Estimated by a model fitted to DFT

Task: estimate the ML-predicted r²SCAN+rVV10 result for Pnma PtSi(011) on Pm-3m TmAu(111).
Answer: work of interfacial separation 3.04 J/m^2

Task: estimate the ML-predicted r²SCAN+rVV10 result for cubic NbIr3 (110) on cubic YPtSb (110) (remark: this method failed a lab check: work of separation).
Answer: work of interfacial separation 3.76 J/m^2

Q: What does ML-predicted r²SCAN+rVV10 give for cubic BeSe (110) on tetragonal AgGaTe2 (110)?
A: The work of interfacial separation is 0.21 J/m^2.

Task: estimate the ML-predicted r²SCAN+rVV10 result for cubic HfW2 (111) on orthorhombic InS (010) (remark: this method failed a lab check: work of separation).
Answer: work of interfacial separation 3.62 J/m^2

Task: estimate the ML-predicted r²SCAN+rVV10 result for cubic YPt3 (110) on rhombohedral CaCN2 (11-20) (remark: this method failed a lab check: work of separation).
Answer: work of interfacial separation 1.55 J/m^2

Q: What does ML-predicted r²SCAN+rVV10 give for cubic Al (110) on cubic Mo (111)?
A: The work of interfacial separation is 4.55 J/m^2.

Task: estimate the ML-predicted r²SCAN+rVV10 result for Fm-3m Pb(111) on F-43m TiNiSn(100) (remark: this method failed a lab check: work of separation).
Answer: work of interfacial separation 1.72 J/m^2

Task: estimate the ML-predicted r²SCAN+rVV10 result for hexagonal Ru (10-10) on monoclinic As2Te3 (100) (remark: this method failed a lab check: work of separation).
Answer: work of interfacial separation 2.87 J/m^2